Zn₄MnTe₅ [I-4, #82] | ML-r2SCAN+rVV10 (remark: without LO-TO splitting) | ω_max(Γ) 197 1/cm